ML-r²SCAN+rVV10 with HSE06 band edges predicts that a Fm3̄m Au (111)/I4₁/a CaZnF₄ (001) stack (remark: this method failed a lab check) has a barrier height ΦBn of 2.45 eV. ML-r²SCAN+rVV10 with HSE06 band edges gives a P3̄m1 TiTe₂ (0001)/R3̄m NaLuS₂ (101̄4) stack, fit 3 (remark: this method failed a lab check) a barrier height ΦBn of 2.41 eV. ML-r²SCAN+rVV10 with HSE06 band edges predicts that an I4̄2m V₃S (100)/Ia3̄ Gd₂O₃ (110) stack (remark: this method failed a lab check; 4f levels left out) has a barrier height ΦBn of 1.23 eV. ML-r²SCAN+rVV10 with HSE06 band edges gives a Pm3̄m LaB₆ (111)/Fm3̄m SrO (100) stack (remark: this method failed a lab check) a barrier height ΦBn of 1.54 eV. ML-r²SCAN+rVV10 with HSE06 band edges predicts that P21/c MoO2(10-1) on P-62m SrAs(10-10) (remark: this method failed a lab check) has a barrier height ΦBn of 0.23 eV. ML-r²SCAN+rVV10 with HSE06 band edges gives a Pa3̄ PdAs₂ (110)/Immm RbO (011) stack (remark: this method failed a lab check) a barrier height ΦBn of 2.69 eV. ML-r²SCAN+rVV10 with HSE06 band edges predicts that P42/n Hf3Ge(100) on Pnma MoO3(100) (remark: this method failed a lab check) has a barrier height ΦBn of 0.14 eV. ML-r²SCAN+rVV10 with HSE06 band edges predicts that Pm-3m YAg(100) on Pmn21 AgCu2PS4(010) (remark: this method failed a lab check) has a barrier height ΦBn of 1.58 eV. ML-r²SCAN+rVV10 with HSE06 band edges predicts that a Fm3̄m Al (111)/P4₂/mnm MgF₂ (110) stack (remark: this method failed a lab check) has a barrier height ΦBn of 2.22 eV. ML-r²SCAN+rVV10 with HSE06 band edges predicts that a Pmn2₁ WTe₂ (001)/P3̄m1 SrZn₂As₂ (0001) stack (remark: this method failed a lab check) has a barrier height ΦBn of 1.13 eV. ML-r²SCAN+rVV10 with HSE06 band edges gives P63/mmc Zn(0001) on P63/mmc WSe2(0001) (remark: this method failed a lab check) a barrier height ΦBn of 0.52 eV. ML-r²SCAN+rVV10 with HSE06 band edges gives an I4/mcm TiSb₂ (110)/Pnma CaSc₂O₄ (001) stack (remark: this method failed a lab check) a barrier height ΦBn of 1.33 eV.